Values estimated by a neural network for known or invented materials (not calculations).

Calculations on YIn₂Au₃Se₄O₂ (C2/c) with ML-r2SCAN meta-GGA yield an electronic dielectric permittivity εel (r2SCAN meta-GGA) of 7.9.
With ML-r2SCAN and HSE06, we obtain for La2Pt2O3S2 (I4/mmm) a high-frequency dielectric constant of 6.7.
Calculations on CoIrSb₆ (Pn3̄) with ML-r2SCAN meta-GGA yield a high-frequency dielectric constant of 23.
With ML-r2SCAN and r2SCAN+rVV10, we obtain for Ca₆Mg₃CuBi₃P₂ (C2/c) a high-frequency dielectric constant of 11.
Calculations on zinc indium selenide (ZnIn₂Se₄) (I4̄2m) with ML-r2SCAN meta-GGA yield a high-frequency dielectric constant of 6.8.
Calculations on La₉Sn₃Mo₂O₃₂ (Cc) with ML-r2SCAN+U and HSE06 yield a high-frequency dielectric constant of 4.2.
With ML-r2SCAN meta-GGA, we obtain for Ca3MoN4 (Pmn21) a high-frequency dielectric constant of 4.9.
With ML-r2SCAN+U and HSE06, we obtain for AlCrTmO₆ (P4₂nm) a high-frequency dielectric constant of 6.2.
With ML-HSE06 hybrid DFT, we obtain for Na₂BiAsS₄ (P1) a high-frequency dielectric constant of 6.5.
Calculations on Ag₂InGaS₄ (I4̄) with ML-r2SCAN meta-GGA yield a high-frequency dielectric constant of 6.4.
Calculations on HgBeSi₂As₃P (P1) with ML-r2SCANh yield a high-frequency dielectric constant of 11.
Calculations on Ag2ScBO4 (I-4) with ML-HSE06 hybrid DFT yield a high-frequency dielectric constant of 4.1.
Calculations on samarium oxide (Sm₂O₃) (R3̄c) with ML-r2SCANh yield a high-frequency dielectric constant of 3.9.
Calculations on Rb₂GeCl₆ (Immm) with ML-r2SCAN meta-GGA yield an electronic dielectric permittivity εel (r2SCAN meta-GGA) of 2.8.
Calculations on Sr₃BaGeO₆ (R3̄c) with ML-r2SCAN+U and HSE06 yield a high-frequency dielectric constant of 3.6.
Calculations on YAlTeO₆ (P312) with ML-r2SCAN meta-GGA yield an electronic dielectric permittivity εel (r2SCAN meta-GGA) of 3.5.
Calculations on SrH(OH) (P21/m) with ML-HSE06 hybrid DFT yield a high-frequency dielectric constant of 2.9.
With ML-r2SCAN meta-GGA, we obtain for BiInSeS2 (P21/m) a high-frequency dielectric constant of 10.
Calculations on Ca₄Lu₁₀Zn₆O₂₅ (C222₁) with ML-HSE06 hybrid DFT yield a high-frequency dielectric constant of 3.7.
With ML-HSE06 hybrid DFT, we obtain for SrNiAs₂O₇ (P1̄) a high-frequency dielectric constant of 3.1.
Calculations on CdCa₂Si₃O₉ (P1̄) with ML-r2SCAN meta-GGA yield an electronic dielectric permittivity εel (r2SCAN meta-GGA) of 2.9.
Calculations on Mg₄TiMoO₈ (P1) with ML-HSE06 hybrid DFT yield a high-frequency dielectric constant of 4.0.
Calculations on Ga₂GeO₄F₂ (Pnma) with ML-r2SCAN meta-GGA yield a high-frequency dielectric constant of 3.1.
Calculations on CaAl₃GeN₅ (Pmn2₁) with ML-r2SCAN meta-GGA yield a high-frequency dielectric constant of 4.6.